Estimates for ideal, clean interfaces

RuO2(100) covered by Ti3Ge(110)
functional: ML-r²SCAN+rVV10
work of interfacial separation: 4.9 J m-2

ZrSi(001) covered by LuRh2(110)
functional: ML-r²SCAN+rVV10
work of interfacial separation: 4.3 J m-2

R-3m KSmS2(10-14) on F-43m InP(100)
functional: ML-r²SCAN+rVV10
work of interfacial separation: 0.7 J m-2

Ba(110)/Sc-terminated aluminium diboride-type ScB2(0001)
functional: ML-r²SCAN+rVV10
remark: this method has passed no lab check, and failed one on pairs that react
work of separation (WoS): 1.4 J m-2

Ce(001)/C(001) (diamond type)
functional: ML-r²SCAN+rVV10
remark: this method failed its lab check
work of separation (WoS): 3.8 J m-2

Pm-3m Cu3Au(111) on Im-3m Mo(111)
functional: ML-r²SCAN+rVV10
work of interfacial separation: 3.5 J m-2

Pbam Pb3O4(100) on P42/mnm RuIn3(101)
functional: ML-r²SCAN+rVV10
work of interfacial separation: 1.5 J m-2

F-43m InP(110) on R-3m CdCN2(01-12)
functional: ML-r²SCAN+rVV10
work of interfacial separation: 0.5 J m-2

InGaSb2(001) [zincblende (100)] covered by VP(10-10)
functional: ML-r²SCAN+rVV10
remark: this method failed a lab check: work of separation
work of interfacial separation: 1.1 J m-2

Ta3B2(100) covered by NbTe4(110)
functional: ML-r²SCAN+rVV10
work of interfacial separation: 2.7 J m-2

Pt2Si(100) covered by RuAl(100)
functional: ML-r²SCAN+rVV10
work of interfacial separation: 4.2 J m-2

BaBr2(100) covered by FeCo(110)
functional: ML-r²SCAN+rVV10
remark: this method failed a lab check: work of separation
work of interfacial separation: 0.7 J m-2

BaMgF4(010) covered by trigonal GeO2(10-10)
functional: ML-r²SCAN+rVV10
work of interfacial separation: 0.8 J m-2

ZrRu(110) covered by CrB(021)
functional: ML-r²SCAN+rVV10
work of interfacial separation: 5.7 J m-2

AlGaN2(010) [wurtzite (10-10)] covered by NbB2(0001)
functional: ML-r²SCAN+rVV10
remark: this method failed a lab check: work of separation
work of interfacial separation: 3.2 J m-2

Pm-3m SrTl(110) on I-4 ZnGa2Te4(100)
functional: ML-r²SCAN+rVV10
remark: this method failed a lab check: work of separation
work of interfacial separation: 1.1 J m-2

LuRh2(110) covered by Ti(0001)
functional: ML-r²SCAN+rVV10
work of interfacial separation: 5.1 J m-2

AgAlS2(101) covered by Mg3NF3(100)
functional: ML-r²SCAN+rVV10
work of interfacial separation: 0.8 J m-2

Ge(100) covered by MoSi2(001)
functional: ML-r²SCAN+rVV10
remark: this method failed a lab check: work of separation
work of interfacial separation: 1.9 J m-2

WN(10-10) covered by Ir3Si4(100)
functional: ML-r²SCAN+rVV10
work of interfacial separation: 1.9 J m-2

P42/mnm SnO2(110) on F-43m CdTe(110)
functional: ML-r²SCAN+rVV10
work of interfacial separation: 1 J m-2

V(111) covered by SrTl(111)
functional: ML-r²SCAN+rVV10
work of interfacial separation: 2.4 J m-2

Pbcn Mo2C(101) on I4/mmm Pt2Si(101)
functional: ML-r²SCAN+rVV10
work of interfacial separation: 3.4 J m-2

P-6m2 WC(10-11) on P63/mmc C(0001)
functional: ML-r²SCAN+rVV10
work of interfacial separation: 1.2 J m-2

Ca2Si(100) covered by Sr2Nb5O9(001)
functional: ML-r²SCAN+rVV10
remark: this method failed a lab check: work of separation
work of interfacial separation: 1.8 J m-2

Fm-3m Cu(111) on Im-3m Cr(100)
functional: ML-r²SCAN+rVV10
work of interfacial separation: 3 J m-2

Ta(110) on BN(0001) (layered boron nitride structure)
functional: ML-r²SCAN+rVV10
remark: this method failed its lab check
work of separation (WoS): 0.4 J m-2

Ba2BiSbO6(10-14) covered by V(110)
functional: ML-r²SCAN+rVV10
remark: this method failed a lab check: work of separation
work of interfacial separation: 4.1 J m-2

Sr(111)/wolframite-type InTaO4(010)
functional: ML-r²SCAN+rVV10
remark: this method failed a lab check: a work of adhesion's change between two substrates
work of separation (WoS): 2.4 J m-2